| compound | theory | remark | Young's modulus [GPa] |
|---|---|---|---|
| amorphous Si92In8 oxynitride with 66% N | ML-r²SCAN+rVV10 | a learned potential made the glass | 184 |
| amorphous B77H23 at 1.898 g/cm³ | ML-r²SCAN+rVV10 | a learned potential made the glass | 197 |
| melt-quenched amorphous AlTeS (atomic ratio Al:Te:S = 53:31:16) | ML-r²SCAN+rVV10 | a learned potential made the glass | 46.0 |
| melt-quenched amorphous Hf–Si–Al–O (25.3 at.% Hf, 6.1 at.% Si, 2.4 at.% Al and 66.3 at.% O) | ML-r²SCAN+rVV10 | a learned potential made the glass | 133 |
| amorphous Ir76Al24 oxide | ML-r²SCAN+rVV10 | a learned potential made the glass | 98 |
| melt-quenched amorphous InSeS (atomic ratio In:Se:S = 41:38:21) | ML-r²SCAN+rVV10 | a learned potential made the glass | 37.3 |
| a-FeTaSiB (atomic ratio Fe:Ta:Si:B = 80:10:6:4) | ML-r²SCAN | a learned potential made the glass; the modulus is about 15% above a fully relaxed glass's | 151 |
| amorphous W65Ir28Ta7 | ML-r²SCAN | a learned potential made the glass; the modulus is about 15% above a fully relaxed glass's | 221 |
| melt-quenched amorphous Sn–Te–Na–O (17.8 at.% Sn, 11 at.% Te, 9.1 at.% Na and 62.1 at.% O) | ML-r²SCAN+rVV10 | a learned potential made the glass | 71 |
| melt-quenched amorphous GaTeS (atomic ratio Ga:Te:S = 13:47:40) | ML-r²SCAN+rVV10 | a learned potential made the glass | 22.3 |
| amorphous Bi34Te28Nb19Ta19 oxide | ML-r²SCAN+rVV10 | a learned potential made the glass | 56 |
| melt-quenched amorphous Si–Al–O–N (34.9 at.% Si, 3 at.% Al, 37.2 at.% O and 24.8 at.% N) | ML-r²SCAN+rVV10 | a learned potential made the glass | 144 |
| melt-quenched amorphous Zn–Sn–Zr–O (23 at.% Zn, 16 at.% Sn, 2 at.% Zr and 59 at.% O) | ML-r²SCAN+rVV10 | a learned potential made the glass | 114 |
| amorphous Ti67Sb22Zn11 oxide | ML-r²SCAN+rVV10 | a learned potential made the glass | 110 |
| amorphous Ge38S42Sb20 | ML-r²SCAN+rVV10 | a learned potential made the glass | 32.6 |
| melt-quenched amorphous Ta–Bi–O (27.1 at.% Ta, 2 at.% Bi and 70.8 at.% O) | ML-r²SCAN+rVV10 | a learned potential made the glass | 89 |
| melt-quenched amorphous CoTe (atomic ratio Co:Te = 64:36) | ML-r²SCAN | a learned potential made the glass; the modulus is about 15% above a fully relaxed glass's | 55 |
| amorphous C86B11Si3 at 2.945 g/cm³ | ML-r²SCAN+rVV10 | a learned potential made the glass | 560 |
| amorphous Fe75P21Ni4 | ML-r²SCAN | a learned potential made the glass; the modulus is about 15% above a fully relaxed glass's | 148 |
| a-MoCo (atomic ratio Mo:Co = 62:38) | ML-r²SCAN | a learned potential made the glass; the modulus is about 15% above a fully relaxed glass's | 171 |
| melt-quenched amorphous Zr–Ge–P–Na–O (17.8 at.% Zr, 9.8 at.% Ge, 4 at.% P, 2 at.% Na and 66.3 at.% O) | ML-r²SCAN+rVV10 | a learned potential made the glass | 91 |
| melt-quenched amorphous Bi–Ta–O–N (29.6 at.% Bi, 12.1 at.% Ta, 25.7 at.% O and 32.7 at.% N) | ML-r²SCAN+rVV10 | a learned potential made the glass | 65 |
| melt-quenched amorphous TaSiCN (atomic ratio Ta:Si:C:N = 19:21:28:32, mass density 2.586 g cm⁻³) | ML-r²SCAN+rVV10 | a learned potential made the glass | 207 |
| amorphous As32Te43Se25 | ML-r²SCAN+rVV10 | a learned potential made the glass | 17.4 |